Estimated by a model fitted to DFT

With ML-predicted r2SCAN+rVV10, we obtain for BaZnOS(010) (Cmcm) with an Ag3Sn(001) (Pmmn) overlayer (remark: this method failed a lab check: work of separation) a work of separation per unit area of 0.66 J/m².

Calculations on Mg(10-11) (P6_3/mmc) with a NdSe(100) (Fm-3m) overlayer with ML-predicted r2SCAN+rVV10 yield a work of separation per unit area of 0.94 J/m².